ML estimates for possibly hypothetical materials.

With ML-r²SCAN+rVV10 with HSE06 band edges, we obtain for a cubic Al (111)/monoclinic Bi2In4S9 (001) Schottky contact (remark: this method failed a lab check) an n-type Schottky barrier of 0.45 eV.
With ML-HSE06 + spin-orbit coupling, we obtain for the GaAs0.1875Sb0.8125/In0.375Al0.625As heterojunction, coherently strained to (001)-oriented In0.375Al0.625As (remark: this method failed a lab check) a valence band offset ΔEv (positive if lower in In0.375Al0.625As) of 1.11 eV.
With ML-r²SCAN+rVV10, we obtain for a-Si0.74Al0.26O0.447N0.949 (remark: a learned potential made the glass) a density (d) of 2.96 g cm⁻³.
Calculations on W3FeB4 in Pmm2 with ML-r2SCAN meta-GGA yield an electrical resistivity at 300 K of 25.7 uOhm cm.
Calculations on a substitutional N impurity at the Se site in GeIrSe in P2_1 with ML-r²SCAN with HSE06 band edges (remark: further charges may be stable) yield a (0/-1) thermodynamic transition level above the valence band edge of 0.34 eV.
With ML-r²SCAN+U and HSE06, we obtain for LiHg2Ni4AlO8 in P2/m a static dielectric constant ε0 of 11.0.
With ML-r2SCAN meta-GGA, we obtain for Cd3Sc2Ge3O12 garnet a static dielectric constant ε0 of 14.1.
With ML-r2SCAN meta-GGA, we obtain for Zr3Nb2Ga13Ru16 in P4/mmm a plasma frequency ωp of 3.66 eV.
With ML-r²SCAN+rVV10 with HSE06 band edges, we obtain for monolayer GaTe on Cd(10-10) (remark: this method failed a lab check) an n-type Schottky barrier of 0.53 eV.
With ML-r²SCAN+rVV10 with HSE06 band edges, we obtain for monoclinic ScNbO4 (010) covered by hexagonal MoTe2 (0001) a valence band offset ΔEv (positive if lower in ScNbO4) of 2.76 eV.
With ML-r²SCAN+rVV10, we obtain for orthorhombic InS (010)/cubic NaF (100) (remark: this method failed a lab check) an interfacial work of separation of 0.17 J/m2.
Calculations on a neutral Ir vacancy in W4IrC3 in P-6m2 (Ir-rich) with ML-r2SCAN meta-GGA yield a defect formation energy of 2.67 eV.